Estimated by a model fitted to DFT

Compound & Functional & Remark & Work of separation W$_{sep}$ [J/m^2] \\
\hline
trigonal actinium oxide (0001) covered by trigonal hafnium disulfide (0001) & ML-predicted r2SCAN+rVV10 & - & 1 \\
P63mc BeO(11-20) on I213 Hg3S2Cl2(100) & ML-predicted r2SCAN+rVV10 & - & 0.4 \\
rhombohedral RbHoSe$_2$(0001) covered by fcc copper(111) & ML-predicted r2SCAN+rVV10 & this method failed a lab check: work of separation & 0.3 \\
cubic neodymium monoselenide (100) covered by tetragonal zirconium silicon sulfide (001) & ML-predicted r2SCAN+rVV10 & - & 1 \\
cubic ruthenium aluminide (111) covered by tetragonal trinickel phosphide (110) & ML-predicted r2SCAN+rVV10 & - & 3.9 \\
hexagonal CaAgP(0001) covered by fcc rhodium(111) & ML-predicted r2SCAN+rVV10 & this method failed a lab check: work of separation & 1.8 \\
P6/mmm HfB2(10-11) on F-43m GaN(100) & ML-predicted r2SCAN+rVV10 & this method failed a lab check: work of separation & 4.7 \\
tungsten(110) on lithium phosphate (010) (lithiophosphate type) & ML-predicted r2SCAN+rVV10 & this method failed a lab check: a work of adhesion's change between two substrates & 0.7 \\
hexagonal magnesium(0001) covered by tetragonal Mo$_5$Ge$_3$(101) & ML-predicted r2SCAN+rVV10 & - & 2.2 \\
hexagonal technetium(0001) covered by cubic SrMg(110) & ML-predicted r2SCAN+rVV10 & - & 2.4 \\
Pm-3m SrHg(110) on R-3c Ga2O3(01-12) & ML-predicted r2SCAN+rVV10 & this method failed a lab check: work of separation & 1.7 \\
Fm-3m NdSe(100) on P-6m2 TaN(10-10) & ML-predicted r2SCAN+rVV10 & - & 2 \\